Predictions of a model fitted to DFT for possibly hypothetical materials (not simulated directly).

compound; space group; case; theory; remark; result
Si0.21875Ge0.78125/Si0.65625Ge0.34375 on Sn(110); -; -; ML-HSE06+SOC; this method failed a lab check; VBM of Si0.21875Ge0.78125 relative to Si0.65625Ge0.34375 0.20 eV
a-SiO2/(Tb,Ti)Ox/a-HfO2 (Tb:Ti = 75:25 in the interlayer); -; -; ML-DFT-r2SCAN; "a learned potential made the glass; this method failed a lab check; the HfO2 is largely crystalline"; ΔVth -0.299 V
La2Rh5Sb2; P4/mmm; Sb and La on each other's sites, charge: 0; ML-DFT-r2SCAN; -; formation energy of a close antisite pair 2.15 eV
glassy BYOxNy (B:Y = 78:22, O:N = 65:35); -; -; ML-r2SCAN+rVV10; a learned potential made the glass; tensile modulus 85 GPa
Ba3Hf/ZrO2; -; -; ML-DFT-r2SCAN; a learned potential made the glass; unrelaxed interfacial separation energy per unit area 3.09 J m-2
F6 K2 Pd1 Zn1; Fm-3m, #225; -; ML-DFT-r2SCAN; -; estimated VBM–CBM gap 1.81 eV
NiAl (110)/BeSe (110); -; -; ML-r2SCAN+rVV10 with HSE06 band edges; this method failed a lab check; n-SBH 1.46 eV
Ga0.1875Al0.8125P/GaP0.875As0.125 heterojunction, coherently strained to (001)-oriented AlAs0.4375P0.5625; -; -; ML-HSE06+SOC; this method failed a lab check; VBM of Al0.8125Ga0.1875P relative to GaAs0.125P0.875 -0.57 eV
glassy Ti0.57W0.43O2.43; -; -; ML-r2SCAN+rVV10; a learned potential made the glass; mass density 4.89 g/cm³
As5 La3 Mo1; Pcca, #54; -; ML-DFT-r2SCAN; -; modulus of rigidity 41.8 GPa
Ge2 Mn1(101) slab; I4/mmm, #139; -; ML-RPBE; -; DFT (RPBE) adsorption energy for N* 0.57 eV
Rb3BaYZrSb4; P1; -; ML-r2SCANh; without LO-TO splitting; highest Γ-point phonon frequency 215 cm^-1